# Values estimated by a neural network for real and hypothetical materials (not simulated directly)

ML-HSE06+SOC predicts that the InₓGa₁₋ₓAs (x = 0.125)/GaAs₁₋ₓSbₓ (x = 0.625) interface, strained to GaAs (001) (remark: this method failed a lab check) has a conduction band offset ΔEc (positive if lower in In₀.₁₂₅Ga₀.₈₇₅As) of 0.3 eV.